Estimated by a model fitted to DFT

orthorhombic Ca₂Ge(011)/cubic BaZrO₃(110) interface / estimated r²SCAN+rVV10 / separation work: 0.98 J/m2
tetragonal TaRu(111)/cubic Pt(110) interface / estimated r²SCAN+rVV10 / separation work: 6.72 J/m2
Pnma Ni2Ge(001) on Fd-3m YNi2(100) / estimated r²SCAN+rVV10 / separation work: 3.65 J/m2
orthorhombic ScGe(001)/hexagonal Tm(101̄0) interface / estimated r²SCAN+rVV10 / separation work: 2.34 J/m2
orthorhombic La₃TaO₇(110)/rhombohedral Ca₂AsI(0001) interface / estimated r²SCAN+rVV10 / separation work: 0.83 J/m2
cubic LaNi₂(111)/rhombohedral Sr₃P₂O₈(0001) interface / estimated r²SCAN+rVV10 (remark: this method failed a lab check: work of separation) / separation work: 1.25 J/m2
hexagonal Zr(101̄1)/tetragonal Mo₂N(101) interface / estimated r²SCAN+rVV10 / separation work: 4.53 J/m2
cubic YZn(110)/cubic Ni(100) interface / estimated r²SCAN+rVV10 / separation work: 3.92 J/m2